{"formula": "Ca6Mg4Ta5N15", "sg": "Pm", "case": "(100) surface, from the bulk band edges", "xc": "ML-r2SCAN", "ionization energy [eV]": 3.56}
{"formula": "Pr2TeO6", "sg": "P212121", "case": "(100) surface, from the bulk band edges", "xc": "ML-r2SCAN", "remark": "4f levels left out", "ionization energy [eV]": 5.60}
{"formula": "C₁₁H₉F₃N₄O₂ (110) surface", "sg": "P1̄", "case": "from the bulk band edges", "xc": "ML-r2SCAN", "ionization energy [eV]": 6.00}
{"formula": "NbTlOCl₄ (110) surface", "sg": "Pbca", "case": "from the bulk band edges", "xc": "ML-HSE06", "ionization energy [eV]": 7.93}
{"formula": "lead molybdenum oxide Pb₃Mo₂O₉", "sg": "R3̄m", "case": "(0001) facet, from the bulk band edges", "xc": "ML-r²SCAN+U", "ionization energy [eV]": 6.31}
{"formula": "Zn₂Tl₄Be₂MgSrTe₈ (100) surface", "sg": "C2/m", "case": "from the bulk band edges", "xc": "ML-HSE06", "ionization energy [eV]": 4.53}
{"formula": "titanium tungsten oxide TiWO₅", "sg": "Pnma", "case": "(100) facet, from the bulk band edges", "xc": "ML-HSE06", "ionization energy [eV]": 9.30}
{"formula": "zinc tin phosphide ZnSnP₂", "sg": "I4̄2d", "case": "(101) facet, from the bulk band edges", "xc": "ML-r²SCAN+rVV10", "ionization energy [eV]": 4.92}
{"formula": "Sr2Ge", "sg": "Fm-3m", "case": "(331) surface, from the bulk band edges", "xc": "ML-HSE06", "ionization energy [eV]": 3.06}
{"formula": "ZnSi₂As₆ (100) surface", "sg": "Pna2₁", "case": "from the bulk band edges", "xc": "ML-HSE06", "ionization energy [eV]": 5.36}
{"formula": "strontium tungsten oxide SrWO₄", "sg": "P2/c", "case": "(100) facet, from the bulk band edges", "xc": "ML-HSE06", "ionization energy [eV]": 7.56}
{"formula": "SnSbSe (111) surface", "sg": "P2₁/c", "case": "from the bulk band edges", "xc": "ML-HSE06", "ionization energy [eV]": 4.73}
{"formula": "Y₄Ca₈Se₈S₃O₃ (213̄4) surface", "sg": "R3̄m", "case": "from the bulk band edges", "xc": "ML-HSE06", "ionization energy [eV]": 5.19}
{"formula": "SrBa₂TeO₆ (111) surface", "sg": "Fm3̄m", "case": "from the bulk band edges", "xc": "ML-r2SCAN", "ionization energy [eV]": 3.17}
{"formula": "chromium oxide CrO₃", "sg": "Im3̄", "case": "(111) facet, from the bulk band edges", "xc": "ML-HSE06", "ionization energy [eV]": 9.42}
{"formula": "K₂SbF₅ (100) surface", "sg": "P2₁/c", "case": "from the bulk band edges", "xc": "ML-r2SCAN", "ionization energy [eV]": 6.03}
{"formula": "lanthanum copper oxide La₂Cu₂O₅", "sg": "Pnma", "case": "(102) facet, from the bulk band edges", "xc": "ML-r2SCAN", "ionization energy [eV]": 4.29}
{"formula": "AlAgTeS (010) surface", "sg": "Cc", "case": "from the bulk band edges", "xc": "ML-HSE06", "ionization energy [eV]": 6.07}
{"formula": "silver terbium selenide AgTbSe₂", "sg": "Pc", "case": "(111) facet, from the bulk band edges", "xc": "ML-HSE06", "remark": "4f levels left out", "ionization energy [eV]": 5.63}
{"formula": "sodium gold gallium telluride NaAuGa₂Te₄", "sg": "I4̄", "case": "(112) facet, from the bulk band edges", "xc": "ML-r²SCAN+rVV10", "ionization energy [eV]": 5.01}
{"formula": "RaCF (112) surface", "sg": "C2/m", "case": "from the bulk band edges", "xc": "ML-HSE06", "ionization energy [eV]": 5.48}
{"formula": "Tl₂Cu(NO₄)₂·6H₂O (010) surface", "sg": "P2₁/c", "case": "from the bulk band edges", "xc": "ML-r2SCAN", "ionization energy [eV]": 6.18}
{"formula": "In₃BiO₇P (311̄) surface", "sg": "Cm", "case": "from the bulk band edges", "xc": "ML-HSE06", "ionization energy [eV]": 5.48}
{"formula": "C₁₀Br₂N₅Cl₃O₅ (001) surface", "sg": "P1̄", "case": "from the bulk band edges", "xc": "ML-HSE06", "ionization energy [eV]": 7.11}